crystal & space group & method & mean linear thermal expansion at 300 K by r2SCAN [10⁻⁶/K] \\
\hline
PtAu4 & P63/mmc & ML-r2SCAN, quasi-harmonic to first order & 15 \\